Estimates, from a fitted model

For each compound: ML-estimated bandgap [eV]; ML-estimated average volume per atom [Å³ per atom]
As1 B4 In1 O7 Zn1, 4.00 10.68
LiZn₀.₉Cu₀.₁PO₄, 4.02 11.61
Sr2YInO5, 4.19 15.48
CsGdHgS3, 3.19 28.1
Nd0.98Sm0.02ScO3, 5.56 12.92
Gd(NO3)3, 5.06 12.98
Ag1 Cd3 S6 Ta1, 2.08 23.1
Hf0.41Ti0.59Se2, 0.25 22.9
Cd1 K2 O6 Te2, 4.00 17.32
Al₀.₃Ga₂.₇SbP₂, 1.64 22.9
La2Co0.9Zn0.1TiO6, 1.70 12.23
Bi₀.₉Gd₀.₁BrO, 2.68 21.0
Ba2 S2 Sn1 Te2, 1.45 33.3
Li2 O8 V3, 1.20 11.73
Li4 Mo2 O14 Pd1 Ta2, 2.09 11.81
Cs2 S4 Sn1 Tl2, 2.54 32.7
Mg1 S2, 3.41 18.75
Mg₀.₅Ni₀.₅Mn₂O₄, 1.93 10.71
PrIS, 2.99 31.6
Ag₀.₉₈Cu₀.₀₂GaTe₂, 1.26 29.6
SnS₀.₂Se₁.₈, 1.24 25.5
N2 Sr3, 0.99 22.8
CsDySe2, 2.99 32.1
Br4 Ga1 O12 Rb1, 4.88 16.14